Machine-learning estimates, not calculations

Q: What does ML-HSE06 give for a complex of Pd on the C site and interstitial Cl in diamond?
A: The binding energy of the complex formed via Pd_C(-1) + Cl_i(0) → Pd_C–Cl_i(-1) is 3.38 eV.

Task: estimate the ML-predicted HSE06 result for Sc on Ti's site next to Sn on Ti's site in rutile TiO2.
Answer: binding energy when E_F lies at the host's own trapped hole's level -0.01 eV

Q: What does ML-estimated HSE06 give for the Ti_C-C_i complex in 4H-SiC?
A: The energy gain upon Ti_C(0) + C_i(-2) → Ti_C–C_i(-2) is 1.26 eV.

Q: What does estimated HSE06 give for a single K interstitial paired with a vacancy on the Hf sublattice at nearest-neighbour distance in monoclinic HfO2?
A: The binding energy (positive if they attract) (between neutral defects) is 6.07 eV.

Task: estimate the ML-predicted HSE06 result for the Hf_Be-Co_i complex in wurtzite BeO (space group P63mc).
Answer: binding energy evaluated at mid-gap -1.28 eV

Q: What does ML-estimated HSE06 give for a Be atom occupying an Al site paired with C substituting for O in alpha-Al2O3 (space group R-3c)?
A: The neutral-state association energy is 2.75 eV.

Task: estimate the ML-predicted HSE06 result for Ni in place of one Ga atom next to an extra, interstitial Cr atom in zinc-blende GaAs.
Answer: binding energy (positive if they attract) (Ni_Ga(0) + Cr_i(+1) → Ni_Ga–Cr_i(+1)) 0.8 eV

Task: estimate the ML-HSE result for substitutional Ag next to an interstitial vanadium atom in diamond cubic elemental silicon.
Answer: binding energy (EF at the CBM, positive if bound) 1.89 eV

Q: What does estimated HSE06 give for C on O's site next to Te on O's site in bixbyite In2O3?
A: The binding energy (positive if they attract) (Fermi level at the host's own trapped hole's level) is -4.28 eV.

Q: What does ML-HSE06 give for a complex of Mg in place of one Al atom and Ni in place of one Al atom in wurtzite AlN?
A: The binding energy associated with Mg_Al(-1) + Ni_Al(-1) → Mg_Al–Ni_Al(-2) is -0.47 eV.

Q: What does ML-HSE06 give for a nearest-neighbor pair of a scandium atom occupying a silicon site and phosphorus on the silicon site in α-quartz SiO2?
A: The binding energy for P_Si(+1) + Sc_Si(0) → P_Si–Sc_Si(+1) is 0.69 eV.

Task: estimate the ML-predicted HSE06 result for a complex of an Al_Sc substitution and zinc in place of one scandium atom in cubic Sc2O3 (space group Ia-3).
Answer: Fermi-level-dependent binding energy at mid-gap 0.2 eV

Q: What does ML-predicted HSE06 give for Fe at a site normally held by Ga adjacent to an interstitial Na atom in wurtzite GaN?
A: The stabilization energy of the pair in Fe_Ga(-1) + Na_i(+1) → Fe_Ga–Na_i(0) is 0.79 eV.

Task: estimate the surrogate HSE06 result for a nearest-neighbor pair of an extra, interstitial K atom and a Sr_Ga substitution in beta-Ga2O3 (space group C2/m).
Answer: binding energy (positive if they attract) (Sr_Ga(0) + K_i(+1) → Sr_Ga–K_i(+1)) 0.33 eV

Q: What does ML-predicted HSE06 give for Sc on the Ge sublattice directly beside a single N atom replacing O in tetragonal GeO2?
A: The fixed-charge binding energy (q = +4) is 2.36 eV.

Q: What does ML-estimated HSE06 give for the nearest-neighbour configuration of the S-on-O substitution and a single W atom replacing Zr in monoclinic ZrO2?
A: The association energy for S_O(0) + W_Zr(0) → S_O–W_Zr(0) is 0.49 eV.

Task: estimate the surrogate HSE06 result for In substituting for Mo paired with the P_S substitutional defect at nearest-neighbour distance in bulk 2H-MoS2.
Answer: neutral complex dissociation energy 0.36 eV

Task: estimate the ML-predicted HSE06 result for a Cl atom occupying an O site next to Ga replacing a Sn atom in romarchite (SnO).
Answer: binding energy in the neutral charge state 0.96 eV

Task: estimate the surrogate HSE06 result for the Ti-on-Mg substitution next to substitutional P on the O site in MgO (space group Fm-3m).
Answer: stabilization energy of the pair in P_O(+3) + Ti_Mg(+2) → P_O–Ti_Mg(+5) -1.5 eV

Task: estimate the ML-estimated HSE06 result for the first-neighbour pair formed by a single Mn atom replacing Y and N at an interstitial site in bixbyite Y2O3.
Answer: association energy for Mn_Y(-1) + N_i(-2) → Mn_Y–N_i(-3) 0.02 eV

Task: estimate the ML-estimated HSE06 result for Ta at a site normally held by Zr next to Ta at a site normally held by Hf in Hf0.5Zr0.5O2 in hafnia's polar orthorhombic form, with Hf and Zr in alternate (001) planes.
Answer: binding energy of the neutral pair 0.37 eV

Q: What does surrogate HSE06 give for a single Zn vacancy paired with Se at a site normally held by S at nearest-neighbour distance in zinc-blende ZnS?
A: The binding energy (positive if they attract) (Se_S(0) + v_Zn(0) → Se_S–v_Zn(0)) is 0.69 eV.

Task: estimate the surrogate HSE06 result for the Cl_O-Na_La complex in hexagonal La2O3 (space group P-3m1).
Answer: neutral-state association energy 4.69 eV

Q: What does estimated HSE06 give for a fluorine atom occupying an oxygen site next to oxygen in place of one zinc atom in wurtzite ZnO?
A: The binding energy (positive if they attract) (F_O(+1) + O_Zn(+1) → F_O–O_Zn(+2)) is 0.48 eV.

Q: What does ML-estimated HSE06 give for the Cl_N-H_i complex in h-BN (space group P63/mmc)?
A: The energy released by the reaction Cl_N(0) + H_i(-1) → Cl_N–H_i(-1) is 1.11 eV.

Q: What does estimated HSE06 give for the Al_Si-S_Ge pair in zinc-blende SiGe (an ordered alloy)?
A: The binding energy (positive if they attract) (Al_Si(-1) + S_Ge(0) → Al_Si–S_Ge(-1)) is 0.74 eV.

Q: What does surrogate HSE06 give for the Be-on-Cu substitution with substitutional La on the Cu site as its nearest neighbour in Cu2O (space group Pn-3m)?
A: The complex binding energy for total charge +1 is 0.83 eV.

Q: What does surrogate HSE06 give for P occupying one N site directly beside an extra H atom between lattice sites in beta-Si3N4 (space group P63/m)?
A: The fixed-charge binding energy (q = +1) is 0.4 eV.